# Properties predicted by machine learning for known or invented materials

ML-r2SCAN run on Nb₄N₅/AlN(0001) Schottky junction finished: interfacial energy γ = 1.21 J/m²
ML-r2SCAN run on orthorhombic Y₂AgPS₅ in Ima2 finished: ion-clamped dielectric constant = 7.09
ML-r2SCAN+rVV10, averaged at 300 K run on monoclinic Mg₂HgS₃ in Cc finished: ⟨mh*⟩ = 1.46 m_0
ML-r2SCAN run on hexagonal carbon (C) in P6₃/mmc, niobium dissolved at low concentration finished: heat of solution ΔH_sol from the pure element = 4.91 eV
ML-r2SCAN run on tetragonal AgNiBC in P4/nmm finished: room-temperature resistivity = 11.6 μΩ·cm
ML-r2SCAN run on cubic LaIrSi in P2₁3, (201) slab finished: surface energy per unit area = 1.47 J/m²
ML-r2SCAN run on tetragonal Zr₄PdZn in P4/mmm finished: intraband plasma frequency = 3.59 eV
ML-r2SCAN run on tetragonal TbAl₂Ge₂ in I4/mmm finished: room-temperature resistivity = 23.0 μΩ·cm